Crystal & Symmetry & System & Functional & Surface energy [J/m^2] \\
\hline
Au11CuLaCa & P-62m & (10-10) face & ML-r²SCAN & 0.8 \\
Sn15ZrMg16P32 & I-4 & (102) face & ML-r²SCAN & 0.8 \\